- Sr8MgPt6O20 (P1): ML-r2SCAN+U electron effective mass 5.8 m_e